# Output of a DFT surrogate for known or invented materials (not simulated directly)

NdMoO₄Br (space group No. 2) by ML-r2SCAN, quasi-harmonic to first order → mean linear thermal expansion coefficient at 300 K from r2SCAN 11 ×10⁻⁶ K⁻¹
lanthanum scandate (LaScO₃) (space group No. 62) by ML-r2SCAN, quasi-harmonic to first order → mean linear thermal expansion coefficient at 300 K from r2SCAN 8 ×10⁻⁶ K⁻¹
Ta₂P (space group No. 62) by ML-r²SCAN → αV/3 at 300 K 7 ×10⁻⁶ K⁻¹
Y₂MnNbSb₂ (space group No. 71) by ML-r2SCAN, quasi-harmonic to first order → mean linear thermal expansion coefficient at 300 K from r2SCAN 10 ×10⁻⁶ K⁻¹
Ba2YBi2 (space group Ibam) by ML-r2SCAN, quasi-harmonic to first order → mean linear thermal expansion coefficient at 300 K from r2SCAN 15 ×10⁻⁶ K⁻¹
Ti₇Ir₂N₂O₃ (space group No. 12) by ML-r²SCAN → αV/3 at 300 K 8 ×10⁻⁶ K⁻¹
CrO3 (space group Pnma) by ML-r2SCAN+rVV10 → αV/3 at 300 K 22 ×10⁻⁶ K⁻¹
chromium dinitride (CrN₂) (space group No. 194) by ML-r2SCAN, quasi-harmonic to first order → mean linear thermal expansion coefficient at 300 K from r2SCAN 4 ×10⁻⁶ K⁻¹